Estimates for ideal, clean interfaces

1. R-3m Bi2Te3(0001) on Fm-3m NdN(100): ML-predicted r2SCAN+rVV10 W_sep 0.67 J/m2